## Nb3Pt(100)/HfB2(0001) interface
ML-r²SCAN+rVV10 results
remark: this method failed a lab check
interface separation energy: 5.52 J/m2